Surrogate-model predictions

α-quartz germanium dioxide, Be on the Ge site next to the vanadium interstitial
functional: ML-HSE06 hybrid DFT
complex binding energy ((Be$_\text{Ge}$-vanadium$_\text{i}$)$^{×}$ from Be$_\text{Ge}$′′ + vanadium$_\text{i}^{••}$, isolated defects minus complex): 4.07 eV

zinc oxide, Na$_\text{Zn}$–F$_\text{i}$ pair
functional: surrogate HSE06 hybrid DFT
complex binding energy ((Na$_\text{Zn}$-F$_\text{i}$)′′ from Na$_\text{Zn}$′ + F$_\text{i}$′, isolated defects minus complex): 0.05 eV

low quartz (silica), Cd$_\text{Si}$–V$_\text{Si}$ pair
functional: ML-HSE06 hybrid DFT
complex binding energy ((Cd$_\text{Si}$-V$_\text{Si}$)$^{×}$ from Cd$_\text{Si}^{×}$ + V$_\text{Si}^{×}$, isolated defects minus complex): 3.35 eV

aluminum nitride, As$_\text{N}$–B$_\text{Al}$ pair
functional: ML-HSE06 hybrid DFT
complex binding energy ((As$_\text{N}$-B$_\text{Al}$)$^{•••}$ from As$_\text{N}^{••}$ + B$_\text{Al}^{•}$, isolated defects minus complex): 2.03 eV